ML estimates for possibly hypothetical materials:

Calculations on Pnma SrIn2O4(100) on Fd-3m ZnRh2O4(110), fit 2 with ML-r2SCAN+rVV10 (remark: this method failed a lab check) yield a W_sep of 2.5 J/m^2. With ML-r2SCAN+rVV10, we obtain for Ti2AlC(0001) on WSe2(0001) (remark: this method failed a lab check) a W_sep of 1.8 J/m^2. Calculations on Cs2O(0001) on monoclinic Al2O3(100) with ML-r2SCAN+rVV10 (remark: this method failed a lab check) yield a W_sep of 0.2 J/m^2. Calculations on Nb(110) on NdHg(110) with ML-r2SCAN+rVV10 (remark: this method failed a lab check) yield a W_sep of 2.7 J/m^2. Calculations on BaHBr(001) on AlGaN2(100) [wurtzite (11-20)], lattice match 3 with ML-r2SCAN+rVV10 (remark: this method failed a lab check) yield a W_sep of 0.6 J/m^2. Calculations on SrO(100) on trigonal GeO2(10-10) with ML-r2SCAN+rVV10 (remark: this method failed a lab check) yield a W_sep of 1.9 J/m^2. Calculations on BaAl2O4(0001) on hexagonal MoS2(0001) with ML-r2SCAN+rVV10 (remark: this method failed a lab check) yield a W_sep of 0.4 J/m^2. Calculations on P-3m1 MgBr2(0001) on Immm Rb2PtS2(001), fit 3 with ML-r2SCAN+rVV10 (remark: this method failed a lab check) yield a W_sep of 0.2 J/m^2. With ML-r2SCAN+rVV10, we obtain for Ir(111) on YF3(111) (remark: this method failed a lab check) a W_sep of 0.7 J/m^2. With ML-r2SCAN+rVV10, we obtain for Nd(0001) on SrZnF4(112) (remark: this method failed a lab check) a W_sep of 1.8 J/m^2. With ML-r2SCAN+rVV10, we obtain for Sr2NI(10-14) on Cu2MgSiSe4(110) (remark: this method failed a lab check) a W_sep of 0.7 J/m^2. With ML-r2SCAN+rVV10, we obtain for YF3(010) on CdTe(110), lattice match 2 (remark: this method failed a lab check) a W_sep of 0.2 J/m^2. With ML-r2SCAN+rVV10, we obtain for Cmcm TiSi2(010) on I-42d AgAlTe2(101) (remark: this method failed a lab check) a W_sep of 1.4 J/m^2. Calculations on SrHfO3(010) on Bi2GeTe4(0001) with ML-r2SCAN+rVV10 (remark: this method failed a lab check) yield a W_sep of 0.4 J/m^2. With ML-r2SCAN+rVV10, we obtain for Pnma TiSi(110) on R3c LiNbO3(11-20) (remark: this method failed a lab check) a W_sep of 1.7 J/m^2. With ML-r2SCAN+rVV10, we obtain for Tl2PtCl6(100) on SrPd2(100) (remark: this method failed a lab check) a W_sep of 1.3 J/m^2. With ML-r2SCAN+rVV10, we obtain for BiTaO4(010) on LaScO3(001) (remark: this method failed a lab check) a W_sep of 1.1 J/m^2. Calculations on In(110) on ε-Co3N(0001) with ML-r2SCAN+rVV10 (remark: this method failed a lab check) yield a W_sep of 2.7 J/m^2. Calculations on Cmc21 Gd3GaO6(110) on P63/mmc MoSe2(0001) with ML-r2SCAN+rVV10 (remark: this method failed a lab check) yield a W_sep of 0.4 J/m^2. Calculations on Pd2B(101) on Pd7Se2(001) with ML-r2SCAN+rVV10 (remark: this method failed a lab check) yield a W_sep of 2.7 J/m^2. Calculations on I41md TaAs(103) on P21/c La2SiO5(10-1) with ML-r2SCAN+rVV10 (remark: this method failed a lab check) yield a W_sep of 0.9 J/m^2. Calculations on ZrSi(111) on InGaSb2(100) [zincblende (110)] with ML-r2SCAN+rVV10 (remark: this method failed a lab check) yield a W_sep of 1.3 J/m^2. Calculations on NiSb2(110) on cubic CuI(110) with ML-r2SCAN+rVV10 (remark: this method failed a lab check) yield a W_sep of 0.6 J/m^2. With ML-r2SCAN+rVV10, we obtain for Pt(100) on LiTl(100) (remark: this method failed a lab check) a W_sep of 3.4 J/m^2.